# Approximate values from a learned model for possibly hypothetical materials (not calculations)

formula, method, remark, estimated band gap energy by the Tauc method [eV]
amorphous Sb9Te64Se27, ML-r²SCAN with HSE06's shift, a learned potential made the glass; this method failed a lab check, 0.59
amorphous Ge72Y28 oxide, ML-r²SCAN with HSE06's shift, a learned potential made the glass; this method failed a lab check, 4.63